Machine-learning estimates, not calculations

Formula & Method & Remark & Work of separation [J/m²] \\
\hline
R-3 Pd$_{20}$Te$_{7}$(11-20) on top of P-3m1 TiTe$_{2}$(0001) & ML-predicted r2SCAN+rVV10 & - & 0.92 \\
Al(001)/SiO$_{2}$(110) (rutile structure) interface & ML-predicted r2SCAN+rVV10 & this method failed a lab check: a work of adhesion's change between two substrates & 0.95 \\
I4$_{1}$/amd YSi$_{2}$(103) on top of F-43m ZnSe(110) & ML-predicted r2SCAN+rVV10 & this method failed a lab check: work of separation & 0.56 \\
I4/mcm Cr$_{5}$B$_{3}$(112) on top of P6$_{3}$/mmc GaSe(0001) & ML-predicted r2SCAN+rVV10 & this method failed a lab check: work of separation & 1.53 \\
Pnma Na$_{2}$S$_{5}$(011) on top of I4$_{1}$/a BaMoO$_{4}$(101) & ML-predicted r2SCAN+rVV10 & - & 0.39 \\
Pnma Pd$_{3}$B(110) on top of P2$_{1}$/m Ta$_{2}$Se$_{3}$(10-1) & ML-predicted r2SCAN+rVV10 & - & 1.09 \\
Pm-3m KMgF$_{3}$(100) on top of I4$_{1}$/a BaMoO$_{4}$(001) & ML-predicted r2SCAN+rVV10 & - & 0.91 \\
Pb(001)/Y-ended YB$_{2}$(11−21) (aluminium diboride type) interface & ML-predicted r2SCAN+rVV10 & this method has passed no lab check, and failed one on pairs that react & 1.45 \\
Fm-3m ScS(100) on top of Pm-3m LuMg(110) & ML-predicted r2SCAN+rVV10 & - & 1.5 \\
Pm-3m Cu$_{3}$Au(100) on top of I4/mmm In(001) & ML-predicted r2SCAN+rVV10 & - & 2.29 \\
I4$_{1}$/amd YSi$_{2}$(001) on top of Fm-3m Fe$_{3}$Si(111) & ML-predicted r2SCAN+rVV10 & - & 3.28 \\
P4$_{2}$/mnm MgF$_{2}$(100) on top of Fm-3m Rb$_{2}$S(110) & ML-predicted r2SCAN+rVV10 & - & 0.54 \\
Cmc2$_{1}$ K$_{2}$Se$_{3}$(100) on top of R3m GeTe(11-20) & ML-predicted r2SCAN+rVV10 & - & 0.56 \\
Pnma SrCaSi(100) on top of Pnma TcP$_{3}$(100) & ML-predicted r2SCAN+rVV10 & - & 1.44 \\
Fm-3m ScSe(100) on top of I4/mcm Ta$_{2}$Ni(211) & ML-predicted r2SCAN+rVV10 & - & 2.26 \\
Im-3m Cr(110) on P-6m2 ZrTe(11-20) & ML-predicted r2SCAN+rVV10 & - & 2.31 \\
Fm-3m Ni(110) on I4/mmm Sr4As2O(001) & ML-predicted r2SCAN+rVV10 & this method failed a lab check: work of separation & 1.7 \\
Fm-3m TiN(100) on top of R-3m MoB$_{2}$(10-14) & ML-predicted r2SCAN+rVV10 & - & 2.29 \\
R-3c InF3(10-14) on F-43m ZnTe(110) & ML-predicted r2SCAN+rVV10 & - & 0.82 \\
Pmmn Cu$_{3}$Sn(100) on top of Fd-3m ScNi$_{2}$(111) & ML-predicted r2SCAN+rVV10 & - & 3.49 \\
R3m MoS$_{2}$(0001) on top of Pnna BiNbO$_{4}$(010) & ML-predicted r2SCAN+rVV10 & - & 0.26 \\
Fm-3m Co$_{2}$MnGa(110) on top of Pm-3m ScPt$_{3}$(111) & ML-predicted r2SCAN+rVV10 & - & 4.01 \\
Im-3m Fe(110) on top of P-42m AgIn$_{5}$Se$_{8}$(001) & ML-predicted r2SCAN+rVV10 & this method failed a lab check: work of separation & 1.76 \\
P-6m2 MoP(10-11) on P4/nbm BaAl2Te4(100) & ML-predicted r2SCAN+rVV10 & this method failed a lab check: work of separation & 1.4 \\
I4/mmm In(110) on top of R-3m Bi(0001) & ML-predicted r2SCAN+rVV10 & - & 0.54 \\
P4/mmm CoPt(100) on top of P6$_{3}$/mmc Cd(10-11) & ML-predicted r2SCAN+rVV10 & - & 2.89 \\
Pm-3m ZrIr$_{3}$(111) on top of P6$_{3}$/mmc Lu(0001) & ML-predicted r2SCAN+rVV10 & - & 4.55 \\
I4/mmm Sr$_{2}$ZnN$_{2}$(001) on top of P4$_{2}$/ncm AuI(001) & ML-predicted r2SCAN+rVV10 & - & 0.4 \\
Cmc2$_{1}$ Al$_{4}$CO$_{4}$(010) on top of P4$_{2}$/mnm NiF$_{2}$(101) & ML-predicted r2SCAN+rVV10 & - & 1.52 \\
Fm-3m Pt(100) on P-3m1 Ag2F(01-11) & ML-predicted r2SCAN+rVV10 & - & 2.3 \\
Pm-3m HoRh(111) on top of Fm-3m NdS(100) & ML-predicted r2SCAN+rVV10 & - & 1.98 \\
Fm-3m K$_{2}$O(110) on top of P-4m2 CdZnTe$_{2}$(100) [zincblende (110)] & ML-predicted r2SCAN+rVV10 & - & 1 \\